About these data: all values are estimated by a machine-learned model of the named method and are neither calculated nor measured. Some random noise has been added.

Evaluating the binding energy of the complex for neutral pair from neutral constituents (positive means attraction) for P_C-Ta_i in 4H-silicon carbide (P6_3mc, No. 186) with surrogate DFT-HSE06 gives 0.9 eV.
Method: surrogate DFT-HSE06; property: interstitial detachment energy (cost of moving the added interstitial far from the cluster, all species neutral); structure: a dopant-vacancy complex of composition SbV in diamond-cubic germanium (Fd-3m) after capturing an interstitial lithium atom; value: 1.73 eV.
In surrogate DFT-HSE06, the binding energy (positive if they attract) (between neutral defects) associated with the Se-Se pair (Se_O–Se_O) in tetragonal strontium titanium oxide (I4/mcm, No. 140) is -0.01 eV.
Property: complex binding energy (neutral pair from neutral constituents, positive means attraction); system: a defect pair of fluorine at the oxygen position and lithium at an interstitial site in α-quartz germanium oxide (No. 152); surrogate DFT-HSE06 value: about 0.8 eV.
Turning to a pair made of substitutional tungsten on the germanium site and substitutional barium on the germanium site in tetragonal GeO2, the surrogate DFT-HSE06 pairing energy (neutral defects, energy cost of separating the pair) amounts to about 2.62 eV.
Note that the surrogate DFT-r2SCAN dopant segregation energy for interstitial boron located at the Si(111)/Re boundary (remark: an idealized interface) is about -3.3 eV.
According to surrogate DFT-r2SCAN, the dopant segregation energy for an extra sulfur atom between lattice sites at the PtIn2/Si(001) interface (remark: an idealized interface) equals -2.0 eV.
The short answer is that the surrogate DFT-HSE06 binding energy (positive if they attract) (between neutral defects) for a Sn–O defect pair (Sn_Ge–O_Si) in zinc-blende SiGe (alloy in an ordered configuration) is 0.8 eV.
The surrogate DFT-HSE06 result for the binding energy (positive if they attract) (between neutral defects) of the Bi<sub>O</sub>-Mo<sub>Sr</sub> associate in antiferrodistortive strontium titanium trioxide is about 5.2 eV.
The table lists the surrogate DFT-r2SCAN work of separation after relaxation for the Cu(111)/baddeleyite-type HfO2(-111) interface with 11.5 atoms of fluorine per square nanometre (remark: not checked against measurements) as 0.93 J m⁻².
For a missing O atom complexed with substitutional vanadium on the Ti site in anatase (O$_2$Ti), we find the surrogate DFT-HSE06 binding energy (positive if they attract) (between neutral defects) to be 0.3 eV.
Modelling a complex of a substitutional B impurity and a substitutional W impurity in α-Ge with surrogate DFT-HSE06, one finds that the E$_b$ for neutral defects (energy released on pairing) is about 0.7 eV.
In the case of an extra cobalt atom between lattice sites at the interface between TiNi2Ga and SiGe(001) (remark: an idealized interface), the segregation energy (final minus initial energy as the dopant leaves the semiconductor interior for the best interface site) from surrogate DFT-r2SCAN is about -1.89 eV.
